# Predictions of a model fitted to DFT for materials that may not exist (not simulated directly)

Within ML-r2SCAN+rVV10, MgMnTe2 [P-4m2] (at 300 K) is found to have a median vg (heat carriers) of 1.8 km/s.